Machine-learning estimates, not calculations

estimated r2SCAN+rVV10 predicts that Fm-3m CoSi2 (110)/P6_3/mmc CuScO2 (11-20) (remark: this method failed a lab check: work of separation) has an ideal work of separation of 1.44 J m⁻².
estimated r2SCAN+rVV10 predicts that P42/mnm TiO2(101) on P63/mmc LiO(0001) has an ideal work of separation of 0.54 J m⁻².
estimated r2SCAN+rVV10 predicts that P6_3/mmc NiAs (10-10)/Pbcn V2C (110) has an ideal work of separation of 4.77 J m⁻².
estimated r2SCAN+rVV10 predicts that P6/mmm YSi2 (11-20)/P6_3/mmc Tm (0001) has an ideal work of separation of 2.55 J m⁻².
estimated r2SCAN+rVV10 predicts that Pnma BaCeO3(001) on R-3m CuGaO2(01-12) has an ideal work of separation of 1.41 J m⁻².
estimated r2SCAN+rVV10 predicts that P-3m1 SrMg2N2(10-11) on F-43m BeSe(100) has an ideal work of separation of 1.88 J m⁻².
estimated r2SCAN+rVV10 gives I4_1/amd Mo2N (101)/Fm-3m LaP (100) (remark: this method failed a lab check: work of separation) an ideal work of separation of 3.11 J m⁻².
estimated r2SCAN+rVV10 gives F-43m GaP (110)/P4/nmm NdOCl (001) an ideal work of separation of 0.27 J m⁻².
estimated r2SCAN+rVV10 gives Fm-3m InTe (110)/F-43m ScAuSn (110) (remark: this method failed a lab check: work of separation) an ideal work of separation of 1.75 J m⁻².
estimated r2SCAN+rVV10 predicts that Pnma LaFeO3(110) on R-3 La4Ti3O12(0001) has an ideal work of separation of 1.49 J m⁻².
estimated r2SCAN+rVV10 predicts that P-6m2 NbN (10-11)/R-3m SrCN2 (01-12) (remark: this method failed a lab check: work of separation) has an ideal work of separation of 1.6 J m⁻².
estimated r2SCAN+rVV10 gives Pnma MoGe2 (101)/P-3m1 TiTe2 (0001) an ideal work of separation of 0.93 J m⁻².
estimated r2SCAN+rVV10 predicts that Fm-3m Al (111)/P6_3/mmc Er (0001) has an ideal work of separation of 2.71 J m⁻².
estimated r2SCAN+rVV10 predicts that P6_3/mmc PtSb (10-10)/I4/mmm BaO2 (001) (remark: this method failed a lab check: work of separation) has an ideal work of separation of 0.39 J m⁻².
estimated r2SCAN+rVV10 gives P6_3/mmc ScTe (10-10)/Fm-3m Ir (111) an ideal work of separation of 2.11 J m⁻².
estimated r2SCAN+rVV10 gives R-3c Ga2O3 (10-11)/Fm-3m RbBr (100) an ideal work of separation of 0.45 J m⁻².
estimated r2SCAN+rVV10 gives P-62m TaN (10-11)/Fm-3m Rh (110) an ideal work of separation of 3.89 J m⁻².
estimated r2SCAN+rVV10 gives Pna21 CdP2(010) on C2/c BiVO4(010) an ideal work of separation of 0.67 J m⁻².
estimated r2SCAN+rVV10 predicts that Ibam V6Si5 (011)/P-42_1c Pd4Se (110) has an ideal work of separation of 4.04 J m⁻².
estimated r2SCAN+rVV10 gives I-4 Ni3P (110)/Fm-3m CeO2 (110) (remark: this method failed a lab check: work of separation) an ideal work of separation of 1.2 J m⁻².
estimated r2SCAN+rVV10 predicts that P-3c1 Mg4Nb2O9 (0001)/F-43m InAs (111)A has an ideal work of separation of 0.8 J m⁻².
estimated r2SCAN+rVV10 gives a film of Al (111) on TaN (10−10) (tungsten carbide structure) (remark: this method has passed no lab check, and failed one on pairs that react) an ideal work of separation of 1.79 J m⁻².
estimated r2SCAN+rVV10 gives P6_3/mmc Mg (0001)/P-3m1 Nd2O3 (0001) (remark: this method failed a lab check: work of separation) an ideal work of separation of 0.69 J m⁻².
estimated r2SCAN+rVV10 predicts that I-42d AgAlSe2 (110)/I4/mmm Ba2ZnN2 (101) has an ideal work of separation of 0.53 J m⁻².